Output of a DFT surrogate for real and hypothetical materials (not simulated directly).

Sr2CuF6 (P42/mnm) by ML-r2SCAN → pressure derivative of the band gap -7 meV/GPa
Tm3Y (P21/m) by ML-r2SCAN → theoretical density 7.92 g/cm³